Values estimated by a neural network for materials that may not exist (not calculations).

We ran ML-r²SCAN on Y$_{5}$SbS$_{4}$ [I4/mmm] and found that its lowest plasmon energy ħω_pl is 15 eV. We ran ML-r²SCAN on YbTi9Al4CuMo3 [P4mm] and found that its ρλ along the worst axis is 41 ×10⁻¹⁶ Ω m².